Estimates, from a fitted model

# ML-estimated heat of formation [eV/atom]; ML-estimated volume per atom [Å³ per atom]; ML-estimated highest zone-center phonon frequency [meV]
Ag3P 0.03, 17.5, 32
LiSm 0.00, 28, 29
RhBr3 (No. 12) -0.59, 26, 31
SnCdN2 0.06, 15.1, 80
Sr3SnH2 -0.64, 26, 85
Nd5Sb3 -1.1, 30, 20
Zn2Sb -0.04, 22, 22
GePtSe3 -0.40, 23, 37
ScIr0.08Rh0.92 -1.0, 16.4, 31
CaMn4Pd3S12 -0.78, 18.8, 50
Cu12Sb4Se13 -0.25, 21, 28
Y2Ru (No. 140) -0.32, 24, 24
CsZnCl3 -1.9, 30, 39
LaMg13 -0.05, 25, 36
Lu2Pt17 -0.42, 15.8, 25
RbLa2I5 -1.7, 41, 18
Gd3FeO6 -3.3, 13.8, 82
Fe2.41Al0.324Sc0.036O4 -1.9, 10.2, 91
Rb5Co3Te3S6 -0.8, 30, 49
Mg4Zr3Ni5O15 -2.6, 10.6, 88
Fe4Ge2O19Sb4 -1.7, 10.9, 100
Cs2PdBr4 -1.4, 42, 30
BiS0.82Se0.18I -0.39, 30, 35
PtBr2 (No. 164) -0.33, 27, 30
Ba2B2O5 (No. 14) -3.1, 15.2, 170
Mg5Pb3 -0.14, 26, 25
HfBr4 -1.6, 33, 32
Ba9ZrSb6O20 -2.5, 19.4, 92
HoNd2O7P -3.6, 13.2, 120
YbMn3 (Pm-3m) -0.10, 17.1, 30
CeTb -0.06, 33, 17
SrTeS3 -1.0, 26, 46